# Properties predicted by machine learning for possibly hypothetical materials

| Formula | Space group | Method | Remark | Result |
|---|---|---|---|---|
| In0.6875Al0.125Ga0.1875P/Zn0.875Cd0.125S0.5Te0.5 on InP(110) | - | ML-HSE06+SOC | this method failed a lab check | barrier height for electrons going from In₀.₆₈₇₅Al₀.₁₂₅Ga₀.₁₈₇₅P to Zn₀.₈₇₅Cd₀.₁₂₅S₀.₅Te₀.₅ 0.3 eV |
| amorphous Ta81Zr9Al5Si5 oxide | - | ML-r²SCAN+rVV10 | a learned potential made the glass | material density 6.9 g cm⁻³ |
| Sr3CoGdO6 | C2/c | ML-r²SCAN+U and HSE06 | - | electronic dielectric constant 4.0 |
| Ca₂Zn₂Cd₂GeAs₁₀ | No. 2 | ML-r²SCAN+rVV10 | - | formation energy from the elements -0.4 eV per atom |
| junction between β-In₀.₅Ga₁.₅O₃ and β-Al₀.₂₅Ga₁.₇₅O₃ (substrate: β-Al₀.₇₅In₀.₅Ga₀.₇₅O₃(010)) | - | an ML model of a dielectric-dependent hybrid+SOC | this method failed a lab check | barrier height for holes going from β-In₀.₅Ga₁.₅O₃ to β-Al₀.₂₅Ga₁.₇₅O₃ 0.0 eV |
| SrCaY₂Ga₄Pd₈ | No. 150 | ML-DFT (r2SCAN) | - | unscreened plasma frequency 4.4 eV |
| RbLiCeCl₆ | No. 163 | ML-hybrid DFT (HSE06) | - | electronic dielectric constant 2.7 |
| crystalline Ta3AlC4 on amorphous HfSiO4 | - | ML-DFT (r2SCAN) | a learned potential made the glass; this method failed a lab check | effective metal work function 4.2 eV |